Surrogate-model predictions

formula & symmetry & system & functional & remark & result \\
\hline
wurtzite GaN & P63mc & S_N-V_N pair & ML-HSE06 & shallow levels aren't counted & transition level above valence band (+2/+1) 2.43 eV \\
monoclinic HfO2 & - & Li occupying one Hf site as a nearest neighbour of one S atom in place of a host O atom & surrogate HSE06 & shallow levels aren't counted & energy of the +1/-1 transition above the valence band top 2.61 eV \\
cuprite Cu2O & - & nearest-neighbour pair of one C atom in place of a host Cu atom and the O vacancy & estimated HSE06 & - & binding energy in the neutral charge state 0.47 eV \\
diamond & - & F on the C sublattice and Al on the C sublattice on neighbouring sites & estimated HSE06 & shallow levels aren't counted & +1/0 charge-state transition energy above the VBM 1.83 eV \\